Source of all values: a machine-learned model estimating the named method's output, not calculations or measurements. Some random noise has been added.

Result for an extra N atom between lattice sites as a nearest neighbour of the Zr_i defect in zinc-blende CdTe, ML-HSE06 level, pair dissociation energy (energy needed to split the neutral pair into isolated neutral defects): about 4.6 eV.
For the neutral-pair binding energy of hafnon, HfSiO4 with a single Ta interstitial sitting right next to Be occupying one Si site, ML-HSE06 yields about 8.8 eV.
The neutral-state binding energy obtained with ML-HSE06 for the nearest-neighbour pair of one P atom in place of a host O atom and Si substituting for O in ZrO2 is about 0.5 eV.
In this work, the binding energy (neutral pair relative to its separate neutral parts, positive if bound) for a complex of the Ba-on-Ga substitution and interstitial vanadium at nearest-neighbour separation in crystalline InGaZnO4, with Ga and Zn ordered in rows at the ML-HSE06 level is 3.9 eV.
Result for an extra Ta atom between lattice sites with Cl at a site normally held by Se as its nearest neighbour in zinc-blende ZnSe, ML-HSE06 level, pair dissociation energy (energy needed to split the neutral pair into isolated neutral defects): 0.9 eV.
Here the binding energy (drop in energy from two distant neutral defects to one neutral pair) for Ag on the Al sublattice and Cl at an interstitial site side by side in Al2O3 (R-3c) is given by ML-HSE06 as 2.5 eV.
According to ML-HSE06, the pair binding energy (neutral charge states, negative if unbound) for the Te monovacancy in CdTe (F-43m) after capturing Ti at an interstitial site equals about 2.0 eV.
